| Crystal | Space group | Case | Functional | Remark | Result |
|---|---|---|---|---|---|
| K2Hf4Mo3Sn3O24 | C2, monoclinic | - | ML-r²SCAN | - | estimated E_gap 2.72 eV |
| YSeF | P21/m | O on F's site, in the growth that favours it most | ML-r2SCAN with HSE06 band edges | further charges may be stable | formation energy with the Fermi level at midgap -0.11 eV |
| Y6ZrAl2N6 | R-3, rhombohedral | - | ML-r²SCAN | - | G 91 GPa |
| RaTl6O4 | Pnna, orthorhombic | (121) facet | ML-r²SCAN | - | γ_surf 0.24 J/m² |
| MgAlBO4 | Pnma | (111) surface, from the bulk band edges | ML-r²SCAN | - | E_vac − E_VBM 6.94 eV |
| Pm-3n Nb3Sn(110) on R3m KBrO3(11-20) | - | - | ML-r2SCAN+rVV10 with HSE06 band edges | this method failed a lab check | Schottky barrier Φn 1.99 eV |
| NbHP2O7·7H2O | P-1, triclinic | - | ML-r2SCAN+U+rVV10 | - | estimated E_gap 3.72 eV |
| melt-quenched amorphous Y0.62Na0.19Mg0.19O1.109N0.071 | - | - | ML-r2SCAN+rVV10 | a learned potential made the glass | elastic modulus (E) 95 GPa |
| CoSb2O3I2 in bilayer form | - | - | ML-r2SCAN+rVV10 | this method failed a lab check | separation energy per unit area 0.248 J/m² |
| single-layer PtTe2 on a PtTe electrode | - | - | ML-r2SCAN+rVV10 with HSE06 band edges | this method failed a lab check | Schottky barrier Φn 0.79 eV |
| ZnInAlTe4 | I-4 | - | ML-r2SCAN+rVV10 | without LO-TO splitting | highest phonon wavenumber at q = 0 (without LO–TO splitting) 313 cm⁻¹ |
| SiO2/HfO2 (amorphous, oxide dipole layer with Pa/Ga = 75/25) | - | - | ML-r²SCAN | a learned potential made the glass; this method failed a lab check; the HfO2 is largely crystalline | Vth change -0.133 V |
| MnBr2 in bilayer form | - | - | ML-r2SCAN+rVV10 | this method failed a lab check | separation energy per unit area 0.195 J/m² |
| Tb4I3Cl9O48 | R3, rhombohedral | - | ML-r²SCAN | without LO-TO splitting | highest phonon wavenumber at q = 0 (without LO–TO splitting) 1226 cm⁻¹ |
| Cs4H2ClF | Imma, orthorhombic | (011) facet | ML-r²SCAN | - | E_vac − E_VBM 3.56 eV |
| Ti12Zn2Ni8Ru9Pt2 | C2/m | - | ML-r²SCAN | - | estimated E_gap 0.00 eV |
| KNaZnAs2O7 | P21/c | (011) surface | ML-r²SCAN | - | γ_surf 0.46 J/m² |
| KTlSc2S4 | P-6m2 | Tl migration by the vacancy mechanism, charge: 3, path: the easiest | ML-HSE06 on a learned potential's paths | - | migration barrier 0.81 eV |
| AgCd2GaSe4 | I-42m, tetragonal | - | ML-r2SCAN+rVV10 | - | estimated E_gap 0.90 eV |
| lead(II) metasilicate (PbSiO3) | I4/m, tetragonal | (110) facet | ML-r²SCAN | - | E_vac − E_VBM 5.40 eV |
| Ge0.9375Si0.0625/Si heterojunction on Si0.75Ge0.25(001) | - | - | ML-HSE06 + spin-orbit coupling | this method failed a lab check | valence band offset ΔEv (positive if lower in the second layer) 0.86 eV |
| KNa2ScBr6 | R3, rhombohedral | (0001) facet | ML-r2SCAN+rVV10 | - | γ_surf 0.19 J/m² |
| BaGeSi3O9 | P-6c2, hexagonal | substitutional C on the Si site, in the growth that favours it most | ML-r2SCAN with HSE06 band edges | further charges may be stable | formation energy with the Fermi level at midgap 2.33 eV |
| Pnnm Pd2B(010) covered by P4/mmm TiAl(001) | - | - | ML-r2SCAN+rVV10 | this method failed a lab check | work of separation per unit area 4.21 J/m² |
| Ga0.75In0.25As/AlAs heterojunction on In0.25Al0.75As(001) | - | - | ML-HSE06 + spin-orbit coupling | this method failed a lab check | valence band offset ΔEv (positive if lower in the second layer) 0.52 eV |
| amorphous Mg66La34 oxynitride with 36% N | - | - | ML-r²SCAN | a learned potential made the glass | E_form -2.13 eV atom⁻¹ |
| Fm-3m ZrO2(111)/Pna21 ZnGeN2(010) heterojunction | - | - | ML-r2SCAN+rVV10 with HSE06 band edges | - | valence band offset ΔEv (positive if lower in the substrate) -1.31 eV |
| MgSe0.1875S0.8125/Ga0.375In0.625P heterojunction on In0.125Al0.875As(001) | - | - | ML-HSE06 + spin-orbit coupling | this method failed a lab check | valence band offset ΔEv (positive if lower in the second layer) -1.80 eV |
| melt-quenched amorphous 55.5SrO·39.8SiO2·4.7Al2O3 | - | - | ML-r²SCAN | a learned potential made the glass | E_form -3.19 eV atom⁻¹ |
| melt-quenched amorphous Hf0.78Si0.17Al0.05O0.79N0.79 | - | - | ML-r²SCAN | a learned potential made the glass | total dielectric constant (electronic + ionic) 20.7 |
| Pca21 CoAsS(010) covered by F-43m BeTe(110) | - | - | ML-r2SCAN+rVV10 | this method failed a lab check | work of separation per unit area 0.73 J/m² |
| interface between Cu(111) and C40-structured VSi2(11−21) | - | - | ML-r2SCAN+rVV10 | this method failed a lab check | interface separation energy 3.13 J/m² |